Machine-learning estimates, not calculations

| compound | functional | remark | work of separation [J/m2] |
|---|---|---|---|
| P-Ti3AlC(100)/tetragonal Ta2Si(101) junction | ML-estimated r2SCAN+rVV10 | - | 4.19 |
| R3m GeTe(11-20) on I-42d CuBS2(101) | ML-estimated r2SCAN+rVV10 | - | 0.98 |
| B-terminated aluminium diboride-structured ZrB2(0001) with an Ir(111) overlayer | ML-estimated r2SCAN+rVV10 | this method has passed no lab check, and failed one on pairs that react | 5.03 |
| CrSi2-type NbGe2(10-10)/D0a Cu3Al(100) junction | ML-estimated r2SCAN+rVV10 | - | 2.44 |